1. Ga2Ir(01-11) slab (P-3m1): ML-DFT-r2SCAN vacuum work function 4.58 eV
2. ZrTiPt2 (Fm-3m), (110) surface: ML-DFT-r2SCAN vacuum work function 3.85 eV
3. Zr9C7N2(2-1-12) slab (P-31m): ML-DFT-r2SCAN vacuum work function 3.43 eV
4. TiFe3(1 1 0) slab (Cmcm): ML-DFT-r2SCAN vacuum work function 3.94 eV
5. PtAlSi(1 0 0) slab (Cmce): ML-DFT-r2SCAN vacuum work function 4.76 eV
6. LiCoV4O8(0001) slab (R-3m): ML-DFT-r2SCAN vacuum work function 3.12 eV
7. NiAu2Bi4 (R-3m), (11-23) surface: ML-r2SCAN+rVV10 vacuum work function 4.28 eV
8. HfZr2Nb6Ru9(2 2 -1) slab (C2): ML-DFT-r2SCAN vacuum work function 4.23 eV
9. MoFe4(1 5 1) slab (Aea2): ML-DFT-r2SCAN vacuum work function 4.28 eV
10. Y7Ir6(1 1 0) slab (P4/mmm): ML-DFT-r2SCAN vacuum work function 3.42 eV
11. Pd5Si (C2/m), (010) surface: ML-DFT-r2SCAN vacuum work function 4.80 eV
12. Sc12Ti5C18(1 0 0) slab (P-1): ML-DFT-r2SCAN vacuum work function 3.58 eV
13. ZrRh4Ir(0 0 1) slab (Cmmm): ML-DFT-r2SCAN vacuum work function 4.68 eV
14. TlBi2O6(1 1 0) slab (P42/mnm): ML-DFT-r2SCAN vacuum work function 6.44 eV
15. ScCr2Ti(0 1 0) slab (Ama2): ML-DFT-r2SCAN vacuum work function 3.54 eV
16. NiGa3(0 1 0) slab (Cmcm): ML-DFT-r2SCAN vacuum work function 4.55 eV
17. YTe5 (P6/mmm), (20-21) surface: ML-DFT-r2SCAN vacuum work function 4.94 eV
18. orthorhombic RhGe(2 1 0) slab: ML-DFT-r2SCAN vacuum work function 4.72 eV
19. RuGa2(0 1 0) slab (Pnnm): ML-DFT-r2SCAN vacuum work function 4.49 eV
20. Bi4ZnIn3(1 1 0) slab (Pmm2): ML-DFT-r2SCAN vacuum work function 4.17 eV
21. Ba2IrPtGe2 (Cmc21), (130) surface: ML-DFT-r2SCAN vacuum work function 2.88 eV
22. YCuZn(21-31) slab (P-62m): ML-DFT-r2SCAN vacuum work function 3.50 eV
23. Ti2TcSi6(0 0 1) slab (C222): ML-DFT-r2SCAN vacuum work function 3.90 eV
24. Ga2HfZn (Fm-3m), (110) surface: ML-DFT-PBEsol vacuum work function 4.33 eV